Q: What does ML-DFT (r2SCAN) give for Sr4AlGa3Pd8 (I4/mmm)?
A: The ΔEf is -0.72 eV/atom.